At the ML model of the study of adsorption in HSE06+D4 (starting from r2SCAN's structures) level, a (110)-oriented V5Ru surface (Cmmm, No. 65) shows a HSE06+D4 adsorption energy of hydrogen of -1.2 eV. At the ML-RPBE level, a (110)-oriented Lu2GaSi2 surface (I4/mmm, No. 139) shows a RPBE adsorption energy of H of -0.2 eV. At the ML-RPBE level, a (11-20)-oriented Ag5Lu2O6 surface (P-31m, No. 162) shows a RPBE adsorption energy of H of -1.4 eV. At the ML model of the study of adsorption in HSE06 (starting from r2SCAN+rVV10's structures) level, a (11-20)-oriented TiV4W3S14 surface (R3, No. 146) shows a HSE06 ΔE_ads(O) of -0.5 eV. According to an ML model of the study of adsorption in HSE06+D4 (starting from r2SCAN's structures), a (10-12)-oriented SnGeC surface (P-3m1, No. 164) has a HSE06+D4 adsorption energy of hydrogen of -0.6 eV. At the ML model of the study of adsorption in HSE06+D4 (starting from r2SCAN+rVV10's structures) level, a (10-1)-oriented Mg2Ti6O13 surface (Pm, No. 6) shows an E_ads of CO (HSE06+D4) of -0.8 eV. At the ML model of the study of adsorption in HSE06 (starting from r2SCAN+rVV10's structures) level, a (110)-oriented CrFeRhS2O2 surface (Cmcm, No. 63) shows a HSE06 ΔE_ads(H) of -0.5 eV. At the ML-RPBE level, a (100)-oriented Zn8In4Cu3Ni surface (Fm-3m, No. 225) shows a RPBE adsorption energy of H of 0.1 eV. According to ML-RPBE, a (113)-oriented Ni3Pt2 surface (P4mm, No. 99) has a RPBE adsorption energy of O of 0.4 eV. At the ML-r2SCAN meta-GGA level, a (101)-oriented DyPdSi2 surface (Cmcm, No. 63) shows an E_ads(H) from r2SCAN of -0.3 eV. At the ML model of the study of adsorption in HSE06+D4 (starting from r2SCAN's structures) level, a (010)-oriented YMg5Au2 surface (Immm, No. 71) shows a HSE06+D4 adsorption energy of hydrogen of -0.5 eV. According to ML-r2SCAN meta-GGA, the (21-31) surface of Ga6Nb (R-3) has a ΔE_ads(NH3) at the r²SCAN level of -0.9 eV. According to ML-BEEF-vdW, on RPBE's structures, a (10-14)-oriented CaIn3Ge4Ir8 surface (R3m, No. 160) has a ΔE_ads of O* (DFT, BEEF-vdW) of 0.0 eV. At the ML-RPBE level, a (111)-oriented FePd3 surface (Pm-3m, No. 221) shows a RPBE adsorption energy of N of 0.8 eV. At the ML-r2SCAN meta-GGA level, a (001)-oriented Ba2RhIrGe2 surface (P-4m2, No. 115) shows a ΔE_ads(H2O) at the r²SCAN level of -0.6 eV. According to an ML model of the study of adsorption in HSE06 (starting from r2SCAN's structures), a (131)-oriented MgAg14In surface (Amm2, No. 38) has a HSE06 ΔE_ads(H) of 0.0 eV.